## Ba3Si2As4 [C2/c], W on As's site
ML-r2SCAN+rVV10 with HSE06 band edges results
remark: further charges may be stable
charge-state transition level (+1/0) under the CBM: 0.79 eV

## C4H7ClN2K2O4S [Imma]
ML-r2SCAN+rVV10 results
highest zone-center longitudinal optical phonon frequency: 3660 1/cm

## Na3CoC6N6 [No. 1]
ML-r²SCAN results
θ_D: 297 K

## a-(Al2O3)0.42(Y2O3)0.261(HfO2)0.319
ML-r2SCAN with HSE06's shift results
remark: a learned potential made the glass; this method failed a lab check
index of refraction at 633 nm: 1.866

## Cs4Sn7Te6Pb11Se3 [No. 155]
ML-r2SCAN+rVV10 results
V/N: 36.5 Å^3/atom

## K2CsCeCl6 [P-1]
ML-r2SCAN+rVV10 results
m_dh*: 21.9 m_e

## PtNb12La2Sr2Ba [No. 10]
ML-r²SCAN results
unscreened Drude plasma frequency ħω_p: 2.81 eV

## Ta2CuHgTe10 [P-4m2]
ML-r2SCAN and r2SCAN+rVV10 results
ionic dielectric constant: 5.7